# Estimates from a network trained on simulations (not calculations)

According to ML-r²SCAN, ZnTcF₆ (zinc technetium fluoride) [R3̄, no. 148] has a m_e* of 10.1 mₑ.
According to ML-r2SCAN+rVV10, C₁₄H₁₆P₂S₂ [P2₁/c, no. 14] has a m_e* of 3.5 mₑ.
According to ML-r²SCAN, In₂AgAsTe₂ [I4̄m2, no. 119] has a m_e* of 0.050 mₑ.
According to ML-r²SCAN, NaAu₃Hf₂O₆ (sodium gold hafnium oxide) [C2/m, no. 12] has a m_e* of 0.60 mₑ.
According to ML-r2SCAN+rVV10, K₂MnMgSb₂ (potassium manganese magnesium antimonide) [Pmc2₁, no. 26] has a m_e* of 1.10 mₑ.
At the ML-r2SCAN+U+rVV10 level, TaH₄VPO₄·H₂O [Pnma, no. 62] shows a m_e* of 4.2 mₑ.
At the ML-r2SCAN+rVV10 level, AgU₂NaH₄Cl₁₆ [P1, no. 1] shows a m_e* of 33 mₑ.
At the ML-r²SCAN level, SrSeO₃ [P2₁/m, no. 11] shows a m_e* of 1.39 mₑ.
According to ML-r²SCAN, Lu2Pa2InNi2O13 [P1] has a m_e* of 4.0 mₑ.
At the ML-r2SCAN+rVV10 level, La₂CaI₈ (lanthanum calcium iodide) [C2/m, no. 12] shows a m_e* of 2.14 mₑ.
At the ML-r²SCAN level, InB2N3 [Cmc21] shows a m_e* of 0.37 mₑ.
At the ML-r²SCAN level, AgPtFeO4 [R3m] shows a m_e* of 2.58 mₑ.